Approximate values from a learned model for known or invented materials (not first-principles results):

K<sub>4</sub>MgAsP in P2<sub>1</sub>/m by ML-r²SCAN => ΔE<sub>f</sub> -0.56 eV/atom
CeVSbO<sub>6</sub> in P-31c by ML-r2SCAN+U => bulk modulus 166 GPa
ZrFeRhGa in F-43m by ML-r²SCAN => Drude plasma frequency 1.65 eV
(0001) trigonal KTi20O8N16 surface in P-3m1 by ML-r²SCAN => electron work function 2.01 eV
La<sub>2</sub>Te<sub>3</sub> in Fddd by ML-r2SCAN+rVV10 => valence-band hole effective mass 0.91 m_e
VB2 on c-BN(001) by ML-r²SCAN => energy per unit interface area 4.34 J/m^2
La<sub>4</sub>Ni<sub>5</sub>Mn<sub>2</sub> in P2/m by ML-r²SCAN => plasma energy ħω_p (r2SCAN) 2.17 eV
C15H16FeO2 in P21, (011) surface by ML-r2SCAN+rVV10 => ionisation energy 4.60 eV
Na<sub>2</sub>LuGaI<sub>4</sub>Cl<sub>4</sub> in P-1 by ML-HSE06 => predicted band gap E<sub>g</sub> 3.88 eV
TaO(PO<sub>4</sub>) in Cc by ML-r²SCAN => high-frequency dielectric constant 3.51
ordered W<sub>0.875</sub>Mo<sub>0.125</sub>Se<sub>2</sub> in P-6m2, V<sub>W</sub> center, in the growth that favours it most by ML-r2SCAN+rVV10 with HSE06 band edges (remark: further charges may be stable) => midgap formation energy 3.27 eV
Ba<sub>4</sub>LaSn<sub>2</sub>Ge(132) surface in Cmcm by ML-GGA-PBEsol => electron work function 2.40 eV
MnPd<sub>5</sub>Zn in P4/mmm by ML-r²SCAN => ΔE<sub>f</sub> -0.36 eV/atom
amorphous Si45Ni36Al19 oxide by ML-r2SCAN+rVV10 (remark: a learned potential made the glass) => volumetric mass density 3.14 g/cm3
As impurity in W at T = 800 K by ML-r²SCAN => Gibbs energy of GB segregation -1.83 eV
cubic GaP(111)B/rhombohedral RhF<sub>3</sub>(01-12) heterojunction, lattice match 2 by ML-r2SCAN+rVV10 with HSE06 band edges => E<sub>v</sub>(film) - E<sub>v</sub>(substrate) 1.27 eV
tetragonal Sr2Pd6ZnB in I-4m2 by ML-r²SCAN => Drude plasma frequency 3.42 eV
LiCoPd<sub>2</sub>Be<sub>14</sub> in P3m1 by ML-r²SCAN => ΔE<sub>f</sub> -0.23 eV/atom
Al<sub>2</sub>O<sub>2</sub>(CN<sub>2</sub>) in Immm by ML-r²SCAN => bulk modulus 175 GPa
MoBe in I41/amd by ML-r²SCAN => plasma energy ħω_p (r2SCAN) 3.32 eV
ZrZnAlMn(112) surface in I-4m2 by ML-r²SCAN => γ<sub>surf</sub> 1.50 J/m^2
tetragonal Ba2CuTeO6 in I4/mmm by ML-G0W0 with spin-orbit coupling => predicted band gap E<sub>g</sub> 2.45 eV
Mg impurity in Ru at T = 500 K by ML-r²SCAN => Gibbs energy of GB segregation -0.59 eV
amorphous La93Al7 oxynitride with 16% N by ML-r2SCAN+rVV10 (remark: a learned potential made the glass) => volumetric mass density 6.04 g/cm3